Machine-learning estimates (not calculations):

## Zn2InCu3Si2 (P4/nmm, no. 129)
ML-PBEsol+SOC results
bulk resistivity at room temperature: 11 micro-ohm cm

## Ga2CrN3 (Cmc21)
ML-r2SCAN results
estimated band-gap energy: 0.1 eV

## Pd2PtBi6 (P-31m, no. 162)
ML-HSE06 results
estimated band-gap energy: 0.0 eV

## MoNi4 deposited on 4H-SiC(0001)
ML-r2SCAN results
specific interface energy γi: 1.2 J/m2

## Ge2SbAs3 (P-3m1)
ML-r2SCAN+rVV10 results
B0: 54 GPa

## NiO (F-43m), neutral O vacancy, O-rich
ML-r2SCAN results
energy of formation: 3.6 eV

## amorphous C49Si32N15H4 (2.903 g/cm3)
ML-r2SCAN+rVV10 results
remark: a learned potential made the glass
Young modulus: 290 GPa

## LiW3Cl9 (P-31m)
ML-HSE06 results
high-frequency dielectric constant ε∞: 3.9

## MoIr2WSe12 (I-4m2), at 300 K
ML-r2SCAN results
κL (isotopically pure): 4 W/m-K

## Nb3N5 (Cmcm, no. 63), nitrogen-site vacancy
ML-DD-RSH-CAM results
remark: further charges may be stable
ε(+/0) − Ev: 2.1 eV

## NaTbS2 (P-1, no. 2), (100)-oriented surface
an ML model of the study of adsorption in HSE06 (starting from r2SCAN+rVV10's structures) results
E_ads of CO (HSE06): -0.4 eV

## hexagonal CaAgAs(0001)/tetragonal CuAlSe2(110) heterojunction
ML-r2SCAN+rVV10 with HSE06 band edges results
ΔEv (CaAgAs relative to CuAlSe2): 1.7 eV